Estimates, from a fitted model

# ML-estimated forbidden gap [eV]; ML-estimated volume per atom [Å³]
In2Na0.288Cs0.012I2.92 (C2/m), 1.7 38.1
Nb0.03Ge2In0.97Te5Sb, 0.55 30.2
CaGdNaS3, 3.7 23.0
CuGaNd3Se7, 1.8 24.4
RbYb0.9Sn0.1S2, 2.5 26.5
O10P2PdV2, 1.9 12.00
NiHg3(SeF2)2, 2.2 18.61
Cu0.05Ti0.96Na0.04S2, 0.60 19.33
Zr0.75Ti0.25Se2, 0.47 24.1
RbP3 (Pnma), 2.2 29.2
strontium selenogallate (SrGa2Se4), 2.9 26.8
AsSbSe2Zn, 1.1 25.0
BiI0.56Br0.44, 0.14 36.4
Na2SrV0.5P1.5CoO8 (P21/c, monoclinic), 2.5 12.25
Pb0.98Al0.02O2, 1.7 13.75
CsSn0.1Ge0.9Br3, 2.4 36.2
AgCaF7Fe2, 4.7 13.22
Li2S4SiSr, 4.3 20.3
Co2Eu2Mg2O7, 2.3 11.81
ScO6AsBa2, 4.3 13.17
Mn0.6NaO2Zn0.4, 2.0 10.66
GeSe4Zn2, 2.1 23.8
CaIn6O24Ti7, 3.5 11.25
BaGeMgS4, 3.5 25.3